Approximate values from a learned model for possibly hypothetical materials (not first-principles results):

compound & space group & functional & remark & highest Γ-point phonon frequency [1/cm] \\
\hline
AgNa$_{2}$F$_{6}$ & P2$_{1}$/c, No. 14 & ML-PBEsol+U & without LO-TO splitting & 536 \\
InF3 & P4/mbm & ML-DFT (r2SCAN) & without LO-TO splitting & 613 \\
Ca2CoNpO6 & P21/c & ML-r2SCAN+U & without LO-TO splitting & 704 \\
Sr$_{3}$AsN & Pnma, No. 62 & ML-DFT (r2SCAN) & without LO-TO splitting & 415 \\
GeSb$_{4}$Te$_{7}$ (GST147) & P$\bar{3}$m1, No. 164 & ML-r2SCAN+rVV10 & without LO-TO splitting & 176 \\
In$_{2}$SeBr$_{4}$ & P4/mmm, No. 123 & ML-r2SCAN+rVV10 & without LO-TO splitting & 240 \\
SnAl$_{2}$ZnN$_{4}$ & I$\bar{4}$, No. 82 & ML-r2SCANh & without LO-TO splitting & 742 \\
TaTiScO$_{6}$ & P$\bar{3}$, No. 147 & ML-r2SCANh & without LO-TO splitting & 803 \\
CsAsH$_{2}$ & Pmmn, No. 59 & ML-r2SCAN+rVV10 & without LO-TO splitting & 2469 \\
CsGaSiTeSe3 & I222 & ML-DFT (r2SCAN) & without LO-TO splitting & 418 \\
Ca$_{7}$Te$_{8}$Pd$_{7}$O$_{45}$ & Cm, No. 8 & ML-r2SCANh & without LO-TO splitting & 770 \\
MgSeOsO$_{6}$ & P$\bar{3}$1c, No. 163 & ML-DFT (r2SCAN) & without LO-TO splitting & 742 \\